{"formula": "LiAl2PS2", "sg": "I-4m2, tetragonal", "xc": "ML-r2SCAN+rVV10", "remark": "without LO-TO splitting", "top zone-centre optical mode [1/cm]": 512}